Machine-learning estimates, not calculations

We ran ML-predicted HSE06 on Ga at a Ge site paired with a Ni interstitial in hexagonal GeO2 and found that its binding energy with the Fermi level at the host's own trapped hole's level is 0.53 eV. When C substituting for Zn paired with one Re atom in place of a host Zn atom at nearest-neighbour distance in zinc-blende ZnS is calculated with estimated HSE06, the binding energy for E_F pinned at mid-gap is 0.66 eV. We ran ML-r2SCAN on W substituting In and migrating via a In vacancy in charge state 0 in bixbyite In2O3 and found that its hopping barrier for long-range diffusion is 3.31 eV. We ran ML-estimated HSE06 on mobile interstitial Au carrying total charge +3 in ZnO [P63mc] (wurtzite) and found that its migration energy is 1.47 eV. When the Cl-on-O substitution adjacent to the Ga_O substitutional defect in sapphire (Al2O3) is calculated with surrogate HSE06, the binding energy (positive if they attract) (Cl_O(+1) + Ga_O(+5) → Cl_O–Ga_O(+6)) is -1.32 eV. We ran ML-r2SCAN on Bi migration by the interstitial mechanism in Ge [Fd-3m] (diamond-cubic, charge +1) and found that its diffusion barrier is 1.21 eV. We ran ML-predicted HSE06 on Sn in place of one Cd atom beside a Mg atom occupying a Cd site in cubic CdTe (remark: shallow levels aren't counted) and found that its thermodynamic charge transition level (+2/0) from the valence band is 0.9 eV. We ran ML-estimated HSE06 on the O_i defect paired with Se substituting for O at nearest-neighbour distance in alpha-quartz SiO2 and found that its energy released by the reaction Se_O(0) + O_i(0) → Se_O–O_i(0) is 2.48 eV. When a complex of Ag at a Hf site and S substituting for O in ferroelectric orthorhombic HfO2 is calculated with surrogate HSE06, the binding energy of the +3 complex is 3.96 eV. We ran ML-predicted HSE06 on the 1NN complex of the Ag-on-Si substitution with Cl at a site normally held by Si in silicon and found that its pair binding energy at total charge 0 is 2.92 eV. When W_int in charge state 0 in SiC (3C) is calculated with ML-r2SCAN, the rate-limiting migration barrier is 2.13 eV. When W on Ga's site next to interstitial Cr in β-Ga2O3 is calculated with ML-HSE06 (remark: shallow levels aren't counted), the thermodynamic charge transition level (+5/+4) from the valence band is 1.25 eV. We ran surrogate HSE06 on Ag_i carrying total charge 0 in La2O3 [P-3m1] (hexagonal) and found that its migration barrier is 0.71 eV. We ran ML-estimated HSE06 on Ge at a site normally held by Al in the first coordination shell of a single Ta atom replacing Al in wurtzite AlN and found that its complex binding energy for total charge +2 is -0.44 eV. We ran surrogate r2SCAN on Ge_int carrying total charge +4 in SnO2 [P42/mnm] (rutile) and found that its migration enthalpy is 0.45 eV. When Ba at a site normally held by Zr paired with W substituting for Zr at nearest-neighbour distance in monoclinic ZrO2 [P21/c] is calculated with estimated HSE06, the binding energy (positive if they attract) (Ba_Zr(-2) + W_Zr(0) → Ba_Zr–W_Zr(-2)) is 0.2 eV. When one Sc atom in place of a host B atom directly beside a single O atom replacing As in zinc-blende BAs is calculated with ML-estimated HSE06, the binding energy for E_F pinned at the conduction band's bottom is 1.87 eV. When Cu atom at an interstitial site in the 0 charge state in MgO (rock-salt) is calculated with estimated HSE06, the rate-limiting migration barrier is 0.32 eV. When the P-on-C substitution adjacent to substitutional Sb on the C site in diamond is calculated with ML-predicted HSE06, the binding energy of the +1 complex is -1.51 eV. We ran surrogate HSE06 on the nearest-neighbour pair of In on the Ga sublattice and an extra Cr atom between lattice sites in zinc-blende GaP [F-43m] and found that its stabilization energy of the pair in In_Ga(0) + Cr_i(+2) → In_Ga–Cr_i(+2) is 0.08 eV. We ran ML-predicted HSE06 on Sc occupying one In site in the first coordination shell of a single Cd atom replacing In in zinc-blende InP [F-43m] and found that its Fermi-level-dependent binding energy at the conduction band's bottom is 0.01 eV. When interstitial Be next to interstitial Be in wurtzite GaN [P63mc] is calculated with ML-HSE06, the charge-neutral pair binding energy is -0.05 eV. When Fe_Ti with a neighbouring V_Ti with charge 0 in TiO2 [P42/mnm] (rutile) is calculated with ML-r2SCAN, the diffusion barrier is 1.87 eV. We ran surrogate HSE06 on the nearest-neighbour pair of the B-on-Sc substitution and the B_Sc substitutional defect in bixbyite Sc2O3 (remark: shallow levels aren't counted) and found that its position of the +1/0 level above the VBM is 1.05 eV. When the first-neighbour pair formed by S occupying one As site and Ti on the Ga sublattice in zinc-blende GaAs is calculated with estimated HSE06, the complex binding energy for total charge +1 is 0.19 eV. When interstitial Fe beside a C_i interstitial in litharge-type SnO is calculated with ML-predicted HSE06, the Fermi-level-dependent binding energy at the conduction band's bottom is 0.88 eV. We ran surrogate r2SCAN on Mo_int, q = +4 in HfSiO4 [I41/amd] (zircon-type) and found that its migration barrier is 1.01 eV. When Mg on Ti's site next to interstitial vanadium (V, which isn't a vacancy) in tetragonal SrTiO3 [I4/mcm] is calculated with ML-DFT-HSE06, the E$_{bind}$ for Mg$_\text{Ti}$′′ + vanadium$_\text{i}^{×}$ -> (Mg$_\text{Ti}$–vanadium$_\text{i}$)′′ (positive means attraction) is 0.22 eV. When Ar(i) with charge 0 in zinc-blende GaSb is calculated with ML-predicted HSE06, the migration barrier is 1.02 eV. When a complex of C in place of one Si atom and a Te atom occupying a N site in beta-Si3N4 is calculated with ML-HSE06 (remark: shallow levels aren't counted), the position of the +3/+2 level above the VBM is 0.26 eV. When W in interstitial configuration carrying total charge 0 in orthorhombic YF3 is calculated with surrogate r2SCAN, the migration barrier is 1.18 eV.